Co6ZnPd5 (space group Cmmm), (001) facet by ML-r²SCAN → E_ads(O) from r2SCAN 0.47 eV
KP2Mo2Sn8N16 (space group Amm2), (111) surface by ML-r²SCAN → E_ads(N) from r2SCAN 0.80 eV